Estimated by a model fitted to DFT

crystal & space group & system & functional & remark & transition level above valence band (+2/0) [eV] \\
\hline
α-quartz SiO2 & P3221 & H_i-Li_i complex & ML-HSE06 & shallow levels aren't counted & 3.59 \\